Estimates, from a fitted model

For each compound: ML-estimated fundamental gap [eV]; ML-estimated temperature of fusion [kelvins]; ML-estimated thermal conductivity [W/(m K)]
BaLiAlO3 is 6.25 1746 2.45
Ta3Cs3Sc4W3O24 is 3.62 1888 1.88
Ba6SbB3Se12 is 2.21 1272 0.67
KCu2PO5 is 2.75 1274 2.42
CsZnInSe3 is 2.53 1151 0.81
K2HgGeS4 is 2.92 988 0.78
KTmZnSe3 is 2.56 1417 1.33
Y3BS0.3Se0.7O9 is 5.09 1643 2.37
Ti0.8Ge0.2O2 is 3.12 1794 4.06
GaBiSO6 is 4.02 1161 2.32
Ba3Sb1.3As0.7S7 is 2.10 1205 0.76
Ga2NiSe3O10 is 4.12 1096 2.40
RbYSnS4 is 2.53 1249 1.23
Co0.1In0.9P is 1.26 1171 5.7
CaO0.4Se0.6 [Fm-3m] is 3.99 2076 4.95
sodium lanthanum oxide is 5.24 2023 3.30
RbErZnSe3 is 2.54 1460 1.19
ZnS0.38Se0.62 is 2.91 1748 7.5
CuCo0.3Sn1.7S4 is 0.92 1049 1.15
In3As1.7P1.3 is 0.80 1221 15.8
Cs0.39Rb0.61SnI3 is 1.46 664 0.300
HgZnN4S4O4 is 3.21 543 1.46
Dy2VCoO6 is 1.12 1885 2.13
YbBiSe3 is 0.54 1362 0.85